Q: What does ML-r2SCAN give for RhAgLa$_2$ (P2$_1$/m, #11)?
A: The universal elastic anisotropy index is 1.12.

Task: estimate the ML-r2SCAN result for Ca$_2$P$_3$Sc$_2$ (C2/m, #12).
Answer: universal elastic anisotropy index 0.57